Estimated by a model fitted to DFT

P6_3/mmc V2AlC (0001) deposited on Ibam Ba2ZnBi2 (011) by estimated r²SCAN+rVV10 (remark: this method failed a lab check: work of separation) => work of separation 2.01 J/m²
Pa-3 PdSb2 (110) deposited on Fd-3m LaRu2 (110) by estimated r²SCAN+rVV10 => work of separation 2.77 J/m²
CuZn (110)/TiSi (001) by estimated r²SCAN+rVV10 (remark: this method has passed no lab check, and failed one on pairs that react) => work of separation 2.74 J/m²
P4_2/mnm SnO2 (101) deposited on C2/c Nb2O5 (100) by estimated r²SCAN+rVV10 => work of separation 3.04 J/m²